Estimated by a model fitted to DFT

Calculations on CaCd2P2 (10-11) (P-3m1) with a BaZrN2 (001) (P4/nmm) overlayer with ML-predicted r²SCAN+rVV10 yield an ideal work of separation of 0.95 J/m². Calculations on CuMnAs (100) (P4/nmm) with a Cu3Au (100) (Pm-3m) overlayer with ML-predicted r²SCAN+rVV10 yield an ideal work of separation of 2.64 J/m². Calculations on Pt(001) on KBr(001) (rock salt structure) with ML-predicted r²SCAN+rVV10 (remark: this method failed a lab check: a work of adhesion's change between two substrates) yield an ideal work of separation of 0.67 J/m². Calculations on RbCaF3 (110) (Pm-3m) with a SnS (100) (Pnma) overlayer with ML-predicted r²SCAN+rVV10 yield an ideal work of separation of 0.37 J/m². Calculations on C2/m Ni3Sn4(001) on Fm-3m MgS(100) with ML-predicted r²SCAN+rVV10 (remark: this method failed a lab check: work of separation) yield an ideal work of separation of 0.53 J/m². Calculations on V (110)/SnO2-terminated BaSnO3 (001) (cubic perovskite type) with ML-predicted r²SCAN+rVV10 (remark: this method failed a lab check: a work of adhesion's change between two substrates) yield an ideal work of separation of 4.26 J/m². Calculations on HoNiSb (110) (F-43m) with a CuGaS2 (110) (I-42d) overlayer with ML-predicted r²SCAN+rVV10 yield an ideal work of separation of 1.35 J/m². Calculations on Na (110) (Im-3m) with a MgB2 (10-11) (P6/mmm) overlayer with ML-predicted r²SCAN+rVV10 yield an ideal work of separation of 1.07 J/m².